| compound | space group | system | method | formation energy E_f [eV] |
|---|---|---|---|---|
| SrNb8O14 | Pbam, no. 55 | neutral O vacancy, O-rich conditions | ML-r2SCAN meta-GGA | 5.07 |